Estimated by a model fitted to DFT

| crystal | method | remark | work of separation [J/m²] |
|---|---|---|---|
| cubic Ni$_{3}$Ge(110) deposited on cubic GaAs(110) | ML-predicted r2SCAN+rVV10 | this method failed a lab check: work of separation | 2.79 |
| Fm-3m Cu(100) on P63/mmc Ti2GaN(0001) | ML-predicted r2SCAN+rVV10 | - | 4.53 |
| D019 Ti$_{3}$Al(10$\bar{1}$0) deposited on TiO$_{2}$(101) [P4$_{2}$/mnm] | ML-predicted r2SCAN+rVV10 | this method failed a lab check: work of separation | 3.45 |
| P63/mcm Nb5N6(10-12) on Fm-3m Cu(110) | ML-predicted r2SCAN+rVV10 | - | 2.5 |
| cubic PbF$_{2}$(111) deposited on post-perovskite CaPtO$_{3}$(110) | ML-predicted r2SCAN+rVV10 | - | 1.24 |
| orthorhombic V$_{6}$Si$_{5}$(110) deposited on trigonal Sb$_{2}$Te(0001) | ML-predicted r2SCAN+rVV10 | - | 1.64 |
| I4/mcm Ir3Si(001) on Pbca HfO2(010) | ML-predicted r2SCAN+rVV10 | this method failed a lab check: work of separation | 2.6 |
| V-ended SrVO$_{3}$(001)/Re(0001) interface | ML-predicted r2SCAN+rVV10 | this method has passed no lab check, and failed one on pairs that react | 1.96 |
| Cmcm LaRh(001) on P63/mmc V2AlC(0001) | ML-predicted r2SCAN+rVV10 | - | 3.05 |
| MgTiO$_{3}$(10$\bar{1}$4)/Hf(0001) interface | ML-predicted r2SCAN+rVV10 | this method failed a lab check: a work of adhesion's change between two substrates | 2.16 |
| hexagonal C(0001) deposited on 3C-Ag(111) | ML-predicted r2SCAN+rVV10 | - | 0.5 |
| orthorhombic Ru$_{5}$Si$_{3}$(110) deposited on orthorhombic Sr$_{2}$PdO$_{3}$(001) | ML-predicted r2SCAN+rVV10 | this method failed a lab check: work of separation | 1.6 |
| cubic KBr(100) deposited on rhombohedral MgAl$_{2}$Se$_{4}$(0001) | ML-predicted r2SCAN+rVV10 | - | 0.19 |
| Pnma Cr3C2(001) on I4/mmm TiGa3(001) | ML-predicted r2SCAN+rVV10 | - | 4.52 |
| tetragonal SrCu$_{2}$O$_{2}$(100) deposited on monoclinic AlGa$_{3}$N$_{4}$(010) [wurtzite (11-20)] | ML-predicted r2SCAN+rVV10 | - | 2.09 |
| Mn5Si3-type Ti$_{5}$Si$_{3}$(10$\bar{1}$0) deposited on cubic Laves phase YRh$_{2}$(110) | ML-predicted r2SCAN+rVV10 | - | 5.06 |